Rough figures, taken from calculations and perturbed at random

polar orthorhombic HfO2, Ti_Hf substitution / approximate HSE06 / (+1/0) level measured from the valence band maximum 0.52 eV